Every entry in this file is a machine-learned estimate of what the listed functional would return, not a calculated or measured result. Some random noise has been added.

Applied to interstitial H at the buried interface of AuCu3-covered Si(001) (remark: an idealized interface), surrogate r2SCAN gives the best-site segregation energy as -0.7 eV.
We consider zinc-blende AlAs with Si at a site normally held by Al sitting right next to Sb on the As sublattice (remark: all defects neutral), for which the surrogate HSE06 defect-defect binding energy is 0.7 eV.
Within surrogate HSE06, the neutral-pair binding energy for the Cr interstitial in the first coordination shell of a single Pt atom replacing Ca in CaF2 comes to 3.3 eV.
The binding energy (energy released when two neutral defects form a neutral pair) that surrogate HSE06 assigns to the 1NN complex of the Se_S substitutional defect with a vacant S site in monolayer WS2 is 1.0 eV.
In this work, the neutral binding energy (referenced to the two isolated neutral defects, positive if pairing is favoured) for a single Sr atom replacing Ga as a nearest neighbour of O at an interstitial site in zinc-blende GaAs at the surrogate HSE06 level is about 1.07 eV.
The surrogate r2SCAN number for the bulk-to-interface segregation energy of a single Bi atom replacing Si at the Si(110) face beneath a layer of Yb (remark: an idealized interface) is -2.2 eV.
Surrogate r2SCAN+rVV10 predicts the relaxed separation work (lower of the values for leaving the impurity on the film or on the substrate) for ZnWO4(010) (wolframite structure) covered first with Si at an areal density of 9.9 nm^-2 and then with Sn(100) (remark: this method failed a lab check: a work of adhesion's change between two substrates) to be 0.8 J/m².
For P substituting for Si placed at the IrO2-on-Si(001) interface (remark: an idealized interface), the surrogate r2SCAN bulk-to-interface segregation energy is about -1.5 eV.
